# Predictions of a model fitted to DFT (not calculations)

compound; symmetry; method; maximum piezoelectric strain constant in shear [pC/N]
BaSr3Si2; Pmc2_1; ML-r²SCAN; 11.6
Sr4Sc2GaAsS10; Pc; ML-r²SCAN; 12.0
Sm3WO6(AlO3); P6_3; ML-r²SCAN; 9.0
Ac3MnInS7; P6_3; ML-r²SCAN and HSE06; 42
ScCu4Bi3Pt4Se12; P2_12_12_1; ML-r²SCAN; 5.8
MgBe2Se3; Cc; ML-r²SCAN; 2.09
Mg4HgTe5; I-4m2; ML-r²SCAN; 8.7
AuAlTe2; I-42d; ML-r²SCAN+rVV10 and r²SCAN; 4.3
MgAl2Zn5Te4Se5; C2; ML-r²SCAN+rVV10 and r²SCAN; 1.64
Ba2BiAsO6; Cmc21; ML-r²SCAN; 13.1
Ag2GaBSe4; I-4; ML-r²SCAN; 20.5
YLiS2; P-421m; ML-r²SCAN; 8.7
NaYbP2O7; P2_1; ML-r²SCAN; 7.9
GaCuBS3; P212121; ML-r²SCAN; 4.1
CsYSiSe4; P2_12_12_1; ML-r²SCAN+rVV10 and r²SCAN; 2.83
HgDy2Te2Se2; P1; ML-r²SCAN+rVV10 and r²SCAN; 14.4
B3GaO6; Cmc21; ML-r²SCAN; 4.8
Mg2SnS4; I-42m; ML-r²SCAN; 16.0
TiAgAlTeSe3; P1; ML-r²SCAN+rVV10 and r²SCAN; 17.4
Sr2P6O17; P2_1; ML-r²SCAN; 9.7
Na2AsF5; P2_12_12_1; ML-r²SCAN; 8.7
AgCd2GaS4; I-42m; ML-r²SCAN; 13.0
NbOBr3; P2_12_12_1; ML-r²SCAN; 4.1
Na2PF5; P212121; ML-r²SCAN; 11.1